Estimated by a model fitted to DFT

{"formula": "cubic TiW(100) [bcc (100)]/cubic ZrCoBi(100)", "xc": "ML-predicted r2SCAN+rVV10", "remark": "this method failed a lab check: work of separation", "work of separation [J/m²]": 3.29}